Within ML-r²SCAN, Ba₆La₂₃Si in Fm3̄m is found to have a ΔE_f of -0.01 eV per atom.
CsRbNaAgCl₄ in Cmcm was studied in ML-r2SCAN+rVV10, where its ΔE_f equals -1.84 eV per atom.
Pd₃Zr₅ in Cmmm was studied in ML-rev-vdW-DF2, where its ΔE_f equals -0.48 eV per atom.
FeCo₃As₄ in Pm was studied in ML-r²SCAN, where its ΔE_f equals -0.17 eV per atom.
Na3Cu2FeO6 in C2/m was studied in ML-r2SCAN+U, where its ΔE_f equals -1.36 eV per atom.
TiMo₂CoP₄ in P3̄m1 was studied in ML-r²SCAN, where its ΔE_f equals -0.81 eV per atom.
Within ML-r²SCAN, Sc4SrF3 in I4/mmm is found to have a ΔE_f of -1.95 eV per atom.
Within ML-r²SCAN, Y₂Ni₉Al in Cmmm is found to have a ΔE_f of -0.39 eV per atom.
ordered Mg₀.₂₅Hg₀.₇₅Te in I4̄2m was studied in ML-HSEsol, where its ΔE_f equals -0.42 eV per atom.
Within ML-r2SCAN+rVV10, Tl₃SbIBrO₃ in Cmcm is found to have a ΔE_f of -1.09 eV per atom.
AuGaZrO₄ in P1̄ was studied in ML-r²SCAN, where its ΔE_f equals -2.26 eV per atom.
Within ML-r2SCAN+rVV10, Hg5Tc2O10 in P21/c is found to have a ΔE_f of -0.97 eV per atom.
IrOF₃ in P4₂/mnm was studied in ML-r2SCAN+rVV10, where its ΔE_f equals -1.35 eV per atom.
Within ML-r²SCAN, Mg₂AuInS₄ in I4̄2m is found to have a ΔE_f of -1.03 eV per atom.
Within ML-r2SCAN+U+rVV10, Ag₃MoCl₈ in C222 is found to have a ΔE_f of -0.79 eV per atom.
SrLaNd₃Y₃Si₁₂ in Cmcm was studied in ML-r²SCAN, where its ΔE_f equals -0.73 eV per atom.
SbTe₂ in Fmm2 was studied in ML-r2SCAN+rVV10, where its ΔE_f equals -0.04 eV per atom.
Within ML-r²SCAN, GeV₂O₇ in R3̄ is found to have a ΔE_f of -2.24 eV per atom.
Within ML-vdW-DF-cx, BiRe₄Se₈Br₂ in P2/m is found to have a ΔE_f of -0.38 eV per atom.
AgBiMo₂O₈ in C2 was studied in ML-HSE06, where its ΔE_f equals -1.55 eV per atom.
Within ML-r²SCAN, BaHfRh in P4/nmm is found to have a ΔE_f of -0.46 eV per atom.
Within ML-HSEsol, AgGa(SeO₃)₂ in Pnma is found to have a ΔE_f of -1.01 eV per atom.
Li5V2O8 in P21/c was studied in ML-r2SCAN+U, where its ΔE_f equals -2.30 eV per atom.
Within ML-r2SCAN+rVV10, MgNi₄Th₆N₁₁ in Immm is found to have a ΔE_f of -1.36 eV per atom.